Estimates from a network trained on simulations for known or invented materials (not calculations).

Calculations on LaNiBInSn in P6̄2m with ML-r2SCAN (remark: probably metallic, and in good metals electrons carry most of the heat) yield a minimum lattice thermal conductivity of 0.751 W/(m K).

Calculations on TaMn₄Ga₃As₂Rh₈ in R3̄m with ML-r2SCAN (remark: probably metallic, and in good metals electrons carry most of the heat) yield a minimum lattice thermal conductivity of 0.97 W/(m K).

Calculations on Ba₂GePdAs₄ in Amm2 with ML-r2SCAN (remark: probably metallic, and in good metals electrons carry most of the heat) yield a minimum lattice thermal conductivity of 0.494 W/(m K).

With ML-r2SCAN, we obtain for BaZn6Ga2 in P4/mmm (remark: probably metallic, and in good metals electrons carry most of the heat) a minimum lattice thermal conductivity of 0.671 W/(m K).

With ML-r2SCAN, we obtain for V₁₁Ni in Immm (remark: probably metallic, and in good metals electrons carry most of the heat) a minimum lattice thermal conductivity of 1.18 W/(m K).

Calculations on PrOBr in P4/nmm with ML-r2SCAN yield a minimum lattice thermal conductivity of 0.583 W/(m K).

Calculations on HfBr3 in P63/mcm with ML-r²SCAN+rVV10 yield a minimum lattice thermal conductivity of 0.311 W/(m K).

With ML-r2SCAN, we obtain for Ni₃GeS₄ in C2 (remark: probably metallic, and in good metals electrons carry most of the heat) a minimum lattice thermal conductivity of 0.92 W/(m K).

Calculations on BaLa₁₁ in P6/mmm with ML-r2SCAN (remark: probably metallic, and in good metals electrons carry most of the heat) yield a minimum lattice thermal conductivity of 0.266 W/(m K).

With ML-r2SCAN, we obtain for Zr4AgZn3 in P4/mmm (remark: probably metallic, and in good metals electrons carry most of the heat) a minimum lattice thermal conductivity of 0.706 W/(m K).

With ML-r2SCAN, we obtain for Sc3Zn2Hf in P4/mmm (remark: probably metallic, and in good metals electrons carry most of the heat) a minimum lattice thermal conductivity of 0.790 W/(m K).

Calculations on SrYSn₆ in P4/mmm with ML-r2SCAN (remark: probably metallic, and in good metals electrons carry most of the heat) yield a minimum lattice thermal conductivity of 0.456 W/(m K).

With ML-r2SCAN, we obtain for Ti₅RhSb₂ in I4/mcm (remark: probably metallic, and in good metals electrons carry most of the heat) a minimum lattice thermal conductivity of 0.89 W/(m K).

With ML-r2SCAN, we obtain for Mg19SbC2ON7S2 in P63/mmc a minimum lattice thermal conductivity of 1.66 W/(m K).

With ML-r2SCAN, we obtain for Mn₃Y₃Si₂ in R3m (remark: probably metallic, and in good metals electrons carry most of the heat) a minimum lattice thermal conductivity of 0.84 W/(m K).

Calculations on BaZn₃Ga₃Ni₆ in P3̄m1 with ML-r2SCAN (remark: probably metallic, and in good metals electrons carry most of the heat) yield a minimum lattice thermal conductivity of 0.780 W/(m K).

Calculations on GaAuSe in Pmma with ML-r²SCAN+rVV10 (remark: probably metallic, and in good metals electrons carry most of the heat) yield a minimum lattice thermal conductivity of 0.420 W/(m K).

Calculations on Ca₂Cu₄Hg₃Sb in P4̄m2 with ML-r2SCAN (remark: probably metallic, and in good metals electrons carry most of the heat) yield a minimum lattice thermal conductivity of 0.426 W/(m K).

Calculations on C₂₀H₂₂F₄O₆S₂ in C2 with ML-r2SCAN yield a minimum lattice thermal conductivity of 0.88 W/(m K).

Calculations on Rb2UI4F2 in C2/m with ML-r²SCAN+U yield a minimum lattice thermal conductivity of 0.225 W/(m K).

With ML-r2SCAN, we obtain for La₂Mg₁₂Co₃P₄Ir₂Rh in P3 (remark: probably metallic, and in good metals electrons carry most of the heat) a minimum lattice thermal conductivity of 0.88 W/(m K).

With ML-r2SCAN, we obtain for CaPtO₃ in P6₃22 a minimum lattice thermal conductivity of 0.98 W/(m K).

Calculations on Ti₂NiSi₂ in P4/mbm with ML-r2SCAN (remark: probably metallic, and in good metals electrons carry most of the heat) yield a minimum lattice thermal conductivity of 1.67 W/(m K).

Calculations on Ba₃Cu₂S₇ in I4/mmm with ML-r2SCAN (remark: probably metallic, and in good metals electrons carry most of the heat) yield a minimum lattice thermal conductivity of 0.630 W/(m K).